Estimates, from a fitted model

Columns: ML-estimated highest phonon frequency [cm⁻¹]; ML-estimated Debye temperature Θ_D [kelvins]; ML-estimated atomic volume Ω [Å³ per atom]; ML-estimated temperature of fusion [kelvins]; ML-estimated formation enthalpy [eV per atom]
FeAgSb is 207 220 18.3 1014 0.01
C0.3Al0.7N is 1761 680 11.7 1733 -1.06
LiH₂ClO₅ is 2891 370 10.1 449 -0.82
Ca₂Mg₃Cd₁₃Se₁₈ is 283 190 28 1405 -0.99
Ti₂V₄Cu₄TeO₂₀ is 972 430 12.5 1355 -2.03
K₃PbI₅ is 129 120 43 765 -1.28
La₅Co₂O₁₂ is 689 370 14.4 1880 -2.94
Li₁.₆₇Mn₃Ni₁.₃₃O₈ is 664 540 9.6 1456 -1.90
Na₄Nd₂Si₄O₁₃ (Pna2₁, No. 33) is 1030 470 13.3 1490 -3.11
P₃CuC₂ is 1444 290 18.7 698 0.47
CaRu2Se2O11 (Cmc21) is 951 380 13.2 1092 -1.32
Rb₂CuF₄ is 475 250 17.2 925 -2.57
K₂NaGa₀.₉₈Fe₀.₀₂F₆ (Fm-3m, No. 225) is 535 400 14.0 1176 -3.09
Li4AuSbO6 is 675 420 10.0 1262 -1.74
Br₂O₅ (P2₁/c, No. 14) is 906 220 16.0 373 0.03
CoSbSe is 287 370 18.2 1305 -0.37
NaCr(SO₄)₂ is 1248 430 12.2 1074 -1.86
CaMnF4 is 455 420 13.6 1277 -3.58
Rb3La2V2I9Br5 is 216 110 39 847 -1.57
Cd₄P₂Nd is 255 230 23 1155 -0.51
MgSiF₆ is 736 510 11.5 916 -3.67
Zr₃GeC₂ (P6₃/mmc, No. 194) is 603 560 15.0 2670 -1.02
CaP is 417 410 24 1697 -1.23
K₀.₈Rb₀.₂AgC₂ (P4/mmm, No. 123) is 1982 210 25 898 0.28